Estimates for ideal, clean interfaces

| formula | method | remark | work of separation (WoS) [J m⁻²] |
|---|---|---|---|
| Cmcm Zr3AlN(001)/P-3m1 MgBr2(0001) interface | surrogate r2SCAN+rVV10 | this method failed a lab check: work of separation | 0.4 |
| I4/mmm ZrAl3(001) on Pmn21 Te2SO7(010) | surrogate r2SCAN+rVV10 | this method failed a lab check: work of separation | 0.7 |